CeCr3(BO3)4 (R32) (at T = 300 K) was studied in ML-r2SCAN+U, where its heat-capacity-weighted anharmonic linewidth (% of frequency) equals 1.00. Within ML-r2SCAN, BaAs2O4 (P21/c) (at 300 K) is found to have a heat-capacity-weighted anharmonic linewidth (% of frequency) of 3.47.